These calculated values have been blurred a little, so none is exact.

Applied to the C2/c Ba₂ZnO₃ (001)/P6₃/mmc CuAlO₂ (10-10) heterointerface, approximate r²SCAN+rVV10 with HSE06 band edges gives the VBM of the film relative to the substrate as -0.64 eV.
Applied to C2/m Ga2O3(100) on C2/m Ga4GeO8(001), approximate r²SCAN+rVV10 with HSE06 band edges gives the VBM of the film relative to the substrate as about -0.25 eV.
As for Mg replacing Ga or In at the interface of In₀.₅Ga₀.₅As grown on InP(001) (1.43×10¹⁴ per cm²), the dopant energy at the interface relative to that in bulk In₀.₅Ga₀.₅As with approximate DFT-HSE06 comes out at 0.1 eV.
For a BiTeBr/WSe₂ van der Waals heterostructure (remark: unreliable, as it has next to no gap), the CBM of the top layer relative to the bottom layer at the approximate r²SCAN+rVV10 with HSE06 band edges level of theory is -1.8 eV.
The value we adopt for the approximate r²SCAN+rVV10 with HSE06 band edges CBM of the top layer relative to the bottom layer of a Mo₀.₇₅W₀.₂₅S₂/ZrS₂ van der Waals heterostructure is about 0.49 eV.
If approximate DFT-HSE06 is used for the antimony–tellurium complex (Sb_Si–Te_Si) in c-Si, the resulting complex binding energy for neutral defects (> 0 is attractive) is about 0.79 eV.
According to approximate DFT-r2SCAN, the upper-bound estimate of the three-dimensional migration energy barrier for Mg migration by the interstitial mechanism in GeO2 (P3121, α-quartz, charge +2) equals about 1.9 eV.
